Approximate values: calculated results with some random noise added.

If you need the n-type SBH for palladium monogermanide on silicon(111), approximate r2SCAN with HSE06 band edges gives 0.48 eV.
With approximate r2SCAN+rVV10 with HSE06 band edges, the n-type SBH for a tetragonal niobium arsenide (001)/cubic cadmium sulfide (110) stack (remark: this method failed a lab check: a barrier's change between two metals on one substrate) is about 0.43 eV.
The approximate r2SCAN+rVV10 with HSE06 band edges value of the n-type SBH for a cubic LaRh<sub>2</sub>(110)/rhombohedral RbHoS<sub>2</sub>(10-11) stack (remark: this method failed a lab check: a barrier's change between two metals on one substrate; 4f levels left out) is about 0.30 eV.
Question: For amorphous Al2O3 on InAs (remark: a learned potential made the glass; this method failed its lab check), what is the conduction-band offset (insulator minus the semiconductor) in approximate r2SCAN with hybrid band edges? Answer: about 3.3 eV.
The n-type SBH for P63/mmc C(0001) on P3121 Te(10-10) (remark: this method failed a lab check: a barrier's change between two metals on one substrate), according to approximate r2SCAN+rVV10 with HSE06 band edges, is about 0.61 eV.
Going by approximate r2SCAN+rVV10 with HSE06 band edges, the n-type SBH for P63/mmc Ta2GaC(0001) on P-3m1 Li2CeP2(0001) (remark: this method failed a lab check: a barrier's change between two metals on one substrate) should be 0.36 eV.
For the interface between gallium(010) and Si-terminated lanthanum oxyorthosilicate (010), we find the approximate r2SCAN+rVV10 with HSE06 band edges n-type SBH to be 2.13 eV.
For the Cu<sub>3</sub>Au(111)–1L indium monoselenide interface (remark: this method failed a lab check: a barrier's change between two contacts, against spectra), the n-type SBH expected from approximate r2SCAN+rVV10 with HSE06 band edges is 0.45 eV.
The predicted n-type SBH for ErGa2 on 3C-SiC(110) (remark: this method failed its lab check; 4f levels left out), using approximate r2SCAN with HSE06 band edges, is about 0.4 eV.
